Machine-learning estimates, not calculations

With ML-predicted r²SCAN+rVV10, we obtain for cubic NdSb(100)/cubic SrMg(110) a work per unit area to separate the interface into two free surfaces of 0.92 J/m^2.
With ML-predicted r²SCAN+rVV10, we obtain for cubic SrCl2(111)/orthorhombic FeAs2(101) a work per unit area to separate the interface into two free surfaces of 0.36 J/m^2.
Calculations on hexagonal HfB2(0001)/orthorhombic CaCl2(010) with ML-predicted r²SCAN+rVV10 (remark: this method failed a lab check: work of separation) yield a work per unit area to separate the interface into two free surfaces of 1.1 J/m^2.
With ML-predicted r²SCAN+rVV10, we obtain for cubic V(100)/hexagonal Pd2Si(10-10) a work per unit area to separate the interface into two free surfaces of 4.18 J/m^2.
Calculations on cubic Co2MnSn(111)/cubic PbS(111) with ML-predicted r²SCAN+rVV10 (remark: this method failed a lab check: work of separation) yield a work per unit area to separate the interface into two free surfaces of 1.92 J/m^2.
With ML-predicted r²SCAN+rVV10, we obtain for cubic LaZn(110)/orthorhombic W2C(010) a work per unit area to separate the interface into two free surfaces of 3.64 J/m^2.
With ML-predicted r²SCAN+rVV10, we obtain for orthorhombic CaAg(001)/orthorhombic Ag3Sn(001) a work per unit area to separate the interface into two free surfaces of 1.69 J/m^2.
Calculations on cubic Ti3AlC(100)/cubic YB6(111) with ML-predicted r²SCAN+rVV10 yield a work per unit area to separate the interface into two free surfaces of 2.89 J/m^2.
Calculations on tetragonal Gd2BiO2(103)/orthorhombic InS(010) with ML-predicted r²SCAN+rVV10 (remark: this method failed a lab check: work of separation) yield a work per unit area to separate the interface into two free surfaces of 1.24 J/m^2.
With ML-predicted r²SCAN+rVV10, we obtain for tetragonal MgGeAs2(110)/rhombohedral RbHoO2(10-11) a work per unit area to separate the interface into two free surfaces of 1.03 J/m^2.
With ML-predicted r²SCAN+rVV10, we obtain for cubic PrB6(111)/cubic ZnSe(110) (remark: this method failed a lab check: work of separation) a work per unit area to separate the interface into two free surfaces of 0.51 J/m^2.
With ML-predicted r²SCAN+rVV10, we obtain for La(001)/corundum-type Al2O3(01−12) (remark: this method failed a lab check: a work of adhesion's change between two substrates) a reversible work per unit area to separate the interface into two free surfaces of 1.46 J/m^2.
With ML-predicted r²SCAN+rVV10, we obtain for hexagonal GaN(11-20)/orthorhombic BaSiN2(010) a work per unit area to separate the interface into two free surfaces of 0.6 J/m^2.
Calculations on orthorhombic V2B3(010)/monoclinic Ga2Se3(010) with ML-predicted r²SCAN+rVV10 (remark: this method failed a lab check: work of separation) yield a work per unit area to separate the interface into two free surfaces of 2.2 J/m^2.
With ML-predicted r²SCAN+rVV10, we obtain for tetragonal TaRu(101)/cubic Cu(100) a work per unit area to separate the interface into two free surfaces of 4.02 J/m^2.
Calculations on cubic Nb(110)/orthorhombic LaGaO3(100) with ML-predicted r²SCAN+rVV10 (remark: this method failed a lab check: work of separation) yield a work per unit area to separate the interface into two free surfaces of 2.8 J/m^2.
With ML-predicted r²SCAN+rVV10, we obtain for cubic CuCl(110)/orthorhombic NdRhO3(100) a work per unit area to separate the interface into two free surfaces of 1.15 J/m^2.
Calculations on I4/mcm TiSb2(112) on P63/mmc InSe(0001) with ML-predicted r²SCAN+rVV10 (remark: this method failed a lab check: work of separation) yield a work per unit area to separate the interface into two free surfaces of 0.38 J/m^2.
With ML-predicted r²SCAN+rVV10, we obtain for hexagonal TiB2(0001)/cubic Sc3InN(111) a work per unit area to separate the interface into two free surfaces of 5.46 J/m^2.
With ML-predicted r²SCAN+rVV10, we obtain for rhombohedral Y2C(0001)/tetragonal MnPt(110) a work per unit area to separate the interface into two free surfaces of 3.13 J/m^2.
Calculations on Rh(111)/WO3(−101) with ML-predicted r²SCAN+rVV10 (remark: this method failed a lab check: a work of adhesion's change between two substrates) yield a reversible work per unit area to separate the interface into two free surfaces of 0.78 J/m^2.
With ML-predicted r²SCAN+rVV10, we obtain for hexagonal ZrB2(0001)/orthorhombic MoGe2(001) a work per unit area to separate the interface into two free surfaces of 4 J/m^2.
Calculations on orthorhombic Ni2Si(101)/orthorhombic PtGe2(110) with ML-predicted r²SCAN+rVV10 yield a work per unit area to separate the interface into two free surfaces of 2.54 J/m^2.
Calculations on trigonal Ti2O(10-10)/cubic Ir(111) with ML-predicted r²SCAN+rVV10 yield a work per unit area to separate the interface into two free surfaces of 6.23 J/m^2.
With ML-predicted r²SCAN+rVV10, we obtain for hexagonal MgB2(10-11)/monoclinic CuAl(11-2) a work per unit area to separate the interface into two free surfaces of 2.51 J/m^2.
With ML-predicted r²SCAN+rVV10, we obtain for cubic BaMoO3(110)/rhombohedral CaSnO3(10-14) (remark: this method failed a lab check: work of separation) a work per unit area to separate the interface into two free surfaces of 1.81 J/m^2.
Calculations on cubic NbRuSb(100)/orthorhombic FeAs2(101) with ML-predicted r²SCAN+rVV10 yield a work per unit area to separate the interface into two free surfaces of 2.71 J/m^2.
With ML-predicted r²SCAN+rVV10, we obtain for hexagonal Ru(10-10)/cubic BN(110) (remark: this method failed a lab check: work of separation) a work per unit area to separate the interface into two free surfaces of 2.23 J/m^2.
With ML-predicted r²SCAN+rVV10, we obtain for Fm-3m Ag(111) on Pna21 CdP2(100) (remark: this method failed a lab check: work of separation) a work per unit area to separate the interface into two free surfaces of 1.11 J/m^2.
Calculations on Pt3Sn(111)/IrO2(100) with ML-predicted r²SCAN+rVV10 (remark: this method has passed no lab check, and failed one on pairs that react) yield a reversible work per unit area to separate the interface into two free surfaces of 2.35 J/m^2.
With ML-predicted r²SCAN+rVV10, we obtain for Li(110)/Al-terminated LiAlO2(101) (remark: this method failed a lab check: a work of adhesion's change between two substrates) a reversible work per unit area to separate the interface into two free surfaces of 1.98 J/m^2.
Calculations on Pmmn RuB2(100) on F-43m NbFeSb(110) with ML-predicted r²SCAN+rVV10 (remark: this method failed a lab check: work of separation) yield a work per unit area to separate the interface into two free surfaces of 3.57 J/m^2.